| Formula | Space group | Case | Theory | Remark | Result |
|---|---|---|---|---|---|
| Ba3Ti3O6(BO3)2 | P-62m, #189 | neutral B monovacancy, B-rich | ML-r2SCAN | - | ΔE_f 8.64 eV |
| rock-salt InTe(100)/cubic Cu3NbS4(100) | - | - | ML-r2SCAN+rVV10 | this method failed a lab check | interface separation energy 0.65 J/m2 |
| CuZn(110) on BiOCl(001) | - | - | ML-r2SCAN+rVV10 | this method failed a lab check | work of interfacial separation per unit area 0.34 J/m2 |
| Zr4PdAg(010) surface | Cm, #8 | - | ML-r2SCAN | - | surface formation energy 1.75 J/m2 |